Surrogate-model predictions for possibly hypothetical materials (not first-principles results):

crystal	symmetry	functional	E_form [eV atom⁻¹]
Zn3Co2H12	P-4m2, tetragonal	ML-r2SCAN	0.01